Machine-learning estimates, not calculations

| formula | symmetry | case | method | remark | result |
|---|---|---|---|---|---|
| silicon | - | vacancy of Si next to interstitial Fe | ML-HSE06 | - | charge-conserving binding energy for v_Si(0) + Fe_i(+1) → v_Si–Fe_i(+1) 1.51 eV |
| monoclinic ZrO2 | - | Hf on Zr's site next to interstitial Ni | ML-predicted HSE06 | - | binding energy (positive if they attract) (Hf_Zr(0) + Ni_i(+2) → Hf_Zr–Ni_i(+2)) 0.01 eV |
| beta-Si3N4 | P63/m | Zr occupying one Si site immediately neighbouring P occupying one Si site | ML-estimated HSE06 | shallow levels aren't counted | thermodynamic -2/-3 level above the valence band 5 eV |
| polar orthorhombic HfO2 | Pca21 | nearest-neighbor pair of a Sc atom occupying a Hf site and Be substituting for Hf | ML-estimated HSE06 | shallow levels aren't counted | -1/-3 level relative to the VBM 1.83 eV |
| 4H-SiC | - | one Sc atom in place of a host C atom as a nearest neighbour of Sb occupying one Si site | surrogate HSE06 | shallow levels aren't counted | +1/0 charge-state transition energy above the VBM 1.27 eV |
| wurtzite GaN | - | nearest-neighbour configuration of interstitial Cr and a single Br atom replacing N | ML-HSE06 | - | neutral complex dissociation energy 0.42 eV |
| theta-Al2O3 | - | nearest-neighbor pair of a C_i interstitial and substitutional Ta on the Al sublattice | estimated HSE06 | shallow levels aren't counted | distance of the 0/-1 level below the conduction band 0.9 eV |
| w-AlN | - | nearest-neighbor pair of a vacant N site and Sr substituting for Al | surrogate HSE06 | shallow levels aren't counted | transition level above valence band (-1/-2) 5.25 eV |
| BeO | P63mc | Bi migration by the interstitial mechanism, wurtzite, charge -1 | ML-predicted HSE06 | - | rate-limiting migration barrier 1.57 eV |
| hafnon (HfSiO4) | - | nearest-neighbour configuration of Mg occupying one Hf site and the Mg-on-Si substitution | ML-estimated HSE06 | - | energy lowering upon pairing, Mg_Hf(-2) + Mg_Si(0) → Mg_Hf–Mg_Si(-2) 0.97 eV |
| HfZrO4 | Pc | vacant Zr site next to an extra, interstitial Na atom, an ordered alloy | ML-HSE06 | - | binding energy when E_F lies at the conduction band's bottom 2.21 eV |
| TiO2 | - | interstitial Mn, q = +2, anatase | ML-predicted HSE06 | - | diffusion barrier 0.91 eV |
| In0.5Ga0.5As, with In and Ga in alternate (001) planes (the real alloy is mostly random) | - | La in place of one In atom next to a N atom at an interstitial site | ML-predicted HSE06 | - | pair binding energy (La_In(0) + N_i(+1) → La_In–N_i(+1)) 0.36 eV |
| hexagonal La2O3 | - | C in place of one O atom paired with a vacancy on the O site | surrogate HSE06 | shallow levels aren't counted | transition level above valence band (-1/-2) 4.62 eV |
| diamond | - | nearest-neighbor pair of a Cu atom at an interstitial site and a vacancy on the C site | ML-estimated HSE06 | shallow levels aren't counted | transition level below conduction band (-1/-2) 0.59 eV |